Estimates, from a fitted model

For each compound: ML-estimated thermal conductivity κ [W/(m K)]; ML-estimated ΔH_f [eV/atom]; ML-estimated average atomic volume [Å³]
Zn2Sb 19.8, -0.04, 22.0
Bi4 Ge3 O18 Y4 1.74, -2.4, 13.93
Ag1 Sm1 Te2 0.86, -1.1, 29.4
RbSbO2 1.55, -1.7, 21.0
tetragonal mercury(I) hydride [I4/mmm] 9.9, 0.18, 16.05
RbAlS2 1.66, -1.6, 27.2
Cd1 Sb1 Se3 0.68, -0.37, 26.4
Al5 Se12 Sm3 1.07, -1.5, 25.0
DyCd2OsO6 2.01, -2.0, 12.74
Dy1 F8 Gd1 Li2 3.42, -4.0, 12.24
Ga7Fe3BiS15 2.01, -0.80, 21.1
Ge1 Si1 Te3 1.31, -0.16, 29.9
LiY$_{0.8}$Lu$_{0.2}$F$_{4}$ 4.51, -4.1, 11.87
S4 Sr1 Tm2 2.07, -2.4, 23.8
As4 Ru1 Si3 7.7, -0.27, 18.70
SrZrN$_{1.97}$C$_{0.03}$ 5.8, -1.6, 14.50